{"compound": "bilayer AuBr", "method": "ML-r2SCAN+rVV10", "remark": "this method failed a lab check", "W_sep [J m-2]": 0.255}
{"compound": "bilayer Bi2Se3", "method": "ML-r2SCAN+rVV10", "remark": "this method failed a lab check", "W_sep [J m-2]": 0.287}